## Mg3In21Ir2Rh (P4/mmm, #123)
ML-DFT-r2SCAN results
N(EF): 0.41 per eV per atom

## LaYMnAu (Amm2)
ML-DFT-r2SCAN results
N(EF): 0.8 per eV per atom

## Cu2Pd3Zn7 (P2/m)
ML-DFT-r2SCAN results
N(EF): 0.29 per eV per atom

## PdPt5 (C2/m, #12)
ML-DFT-r2SCAN results
N(EF): 1.5 per eV per atom

## Sr6Ti2Sb10Pt7Rh (P-42_1m, #113)
ML-DFT-r2SCAN results
N(EF): 0.37 per eV per atom

## La2Ir2Ga (Immm)
ML-DFT-r2SCAN results
N(EF): 0.67 per eV per atom

## HfAgIn2 (P4/mmm, #123)
ML-DFT-r2SCAN results
N(EF): 0.34 per eV per atom

## LaAl12 (I4/mmm, #139)
ML-DFT-r2SCAN results
N(EF): 0.43 per eV per atom

## YTi2Rh2 (I4/mmm, #139)
ML-DFT-r2SCAN results
N(EF): 0.9 per eV per atom

## SrGa6Mn (R-3m, #166)
ML-DFT-r2SCAN results
N(EF): 0.32 per eV per atom

## LaRuP (P4/nmm, #129)
ML-DFT-r2SCAN results
N(EF): 0.40 per eV per atom

## Rh5In3 (P6_3/mcm, #193)
ML-DFT-r2SCAN results
N(EF): 0.70 per eV per atom

## Sc2NiIn6 (Cmmm)
ML-DFT-r2SCAN results
N(EF): 0.42 per eV per atom

## Ac3Sc2InBi7 (Cm, #8)
ML-r2SCAN+rVV10 results
N(EF): 0.31 per eV per atom

## Ba4Zn2B5Mo3Ir10 (P4/mmm, #123)
ML-DFT-r2SCAN results
N(EF): 0.40 per eV per atom

## CuPd5RuRh (Pmm2, #25)
ML-DFT-r2SCAN results
N(EF): 1.1 per eV per atom

## MgMn10Al3As14 (Amm2)
ML-DFT-r2SCAN results
N(EF): 0.26 per eV per atom

## V18Zn3Co3Cu6Ni10 (P3m1, #156)
ML-DFT-r2SCAN results
N(EF): 0.70 per eV per atom

## CaRhSbO6 (P-31c, #163)
ML-DFT-r2SCAN results
N(EF): 0.18 per eV per atom

## Gd8Cu3O8 (C2/m, #12)
ML-DFT-r2SCAN results
N(EF): 0.20 per eV per atom

## YMnPt4 (P-6m2, #187)
ML-DFT-r2SCAN results
N(EF): 0.55 per eV per atom

## SrAuGa (P-62m, #189)
ML-DFT-r2SCAN results
N(EF): 0.51 per eV per atom

## Hf15CuSiAg3Rh (C2/m, #12)
ML-DFT-r2SCAN results
N(EF): 0.67 per eV per atom

## RuCoSb6 (C2/m)
ML-r2SCAN+rVV10 results
N(EF): 0.53 per eV per atom

## Mg3Cu2Zn4 (C2/m)
ML-DFT-r2SCAN results
N(EF): 0.26 per eV per atom

## YPd2Sb2 (I4/mmm)
ML-DFT-r2SCAN results
N(EF): 0.31 per eV per atom

## YCo3NiPd7Pt3 (P-6m2, #187)
ML-DFT-r2SCAN results
N(EF): 0.8 per eV per atom

## Ti4Mn2Si5 (Ibam, #72)
ML-DFT-r2SCAN results
N(EF): 0.43 per eV per atom

## Sr2Cu4AuGe3 (P-4m2)
ML-DFT-r2SCAN results
N(EF): 0.36 per eV per atom

## Sr2Pd5Ir (P1, #1)
ML-DFT-r2SCAN results
N(EF): 0.67 per eV per atom

## Ca16Zn2Cu3Ni2Ag (Cmm2, #35)
ML-DFT-r2SCAN results
N(EF): 0.69 per eV per atom

## Zr5Ru4Pt (P4/mmm, #123)
ML-DFT-r2SCAN results
N(EF): 0.51 per eV per atom